Approximate values from a learned model for real and hypothetical materials (not first-principles results):

H10 Mg3 Na4 [#139] | ML-r2SCAN+rVV10 | rigidity modulus 28.3 GPa
Sr2AlGe2 [Ibam], (110) surface | ML-DFT-r2SCAN | vacuum work function 2.47 eV